| Crystal | Symmetry | System | Functional | Remark | Result |
|---|---|---|---|---|---|
| Bi4Au3La3 | I-43d, no. 220 | H_i defect, at the allowed chemical potentials that minimize its formation energy | ML-r2SCAN+rVV10 with HSE06 band edges | further charges may be stable | defect formation energy at mid-gap 1.35 eV |
| Ag3YS3 | P-31m, no. 162 | - | ML-HSE06 | - | ion-clamped dielectric constant 6.55 |
| TaRh3 in contact with Ga2AsSb(001) | - | - | ML-r2SCAN with HSE06 band edges | this method failed a lab check | n-type Schottky barrier 0.21 eV |
| ZrSe2O | P21/m | (100) surface, from the bulk band edges | ML-r2SCAN+rVV10 | - | IP 5.38 eV |